Estimated by a model fitted to DFT

## NaBiO3(0001) [R-3]/K2SiF6(111) [Fm-3m] junction
ML-predicted r²SCAN+rVV10 results
work of separation: 0.6 J/m²

## Tc(10-10) [P6_3/mmc]/TiSi2(001) [Cmcm] junction
ML-predicted r²SCAN+rVV10 results
work of separation: 4.6 J/m²

## Ir(100) [Fm-3m]/TcP3(100) [Pnma] junction
ML-predicted r²SCAN+rVV10 results
remark: this method failed a lab check: work of separation
work of separation: 4.3 J/m²

## Ag3Sn(001) [Pmmn]/WSi2(001) [I4/mmm] junction
ML-predicted r²SCAN+rVV10 results
work of separation: 1.8 J/m²

## C2/m NbTe2(10-1) on P4/nmm PaAs2(001)
ML-predicted r²SCAN+rVV10 results
work of separation: 0.4 J/m²

## Cu(110) [Fm-3m]/ZnAl2S4(110) [Fd-3m] junction
ML-predicted r²SCAN+rVV10 results
remark: this method failed a lab check: work of separation
work of separation: 1.3 J/m²

## MoO2(100) [P4_2/mnm]/SrGa4O7(100) [C2/c] junction
ML-predicted r²SCAN+rVV10 results
remark: this method failed a lab check: work of separation
work of separation: 1.6 J/m²

## Hf3Al3C5(0001) [P6_3/mmc]/ZrC(100) [Fm-3m] junction
ML-predicted r²SCAN+rVV10 results
work of separation: 2.5 J/m²